Machine-learning estimates, not calculations

At the ML-estimated r2SCAN+rVV10 level, the tetragonal CoPt (001)/tetragonal PbF4 (001) interface (remark: this method failed a lab check: work of separation) shows a work of separation of 2.6 J/m².
At the ML-estimated r2SCAN+rVV10 level, the orthorhombic SiS2 (100)/cubic ZnS (110) interface shows a work of separation of 0.17 J/m².
At the ML-estimated r2SCAN+rVV10 level, Pm-3m YB6(111) on Fm-3m Au(111) shows a work of separation of 1.97 J/m².
According to ML-estimated r2SCAN+rVV10, the pyrochlore Gd2Sn2O7 (110)/orthorhombic inverse perovskite Sr3SiO (100) interface has a work of separation of 1.29 J/m².
At the ML-estimated r2SCAN+rVV10 level, the B1 HoAs (100)/hexagonal Dy (10-10) interface shows a work of separation of 1.61 J/m².
According to ML-estimated r2SCAN+rVV10, the tetragonal WSi2 (110)/face-centered cubic Pt (100) interface has a work of separation of 4.98 J/m².
At the ML-estimated r2SCAN+rVV10 level, Fd-3m TiW(100) [bcc (100)] on P-3m1 SnS2(0001) (remark: this method failed a lab check: work of separation) shows a work of separation of 4.16 J/m².
According to ML-estimated r2SCAN+rVV10, the rutile-type IrO2 (100)/hexagonal Ta2AlC (0001) interface has a work of separation of 5.62 J/m².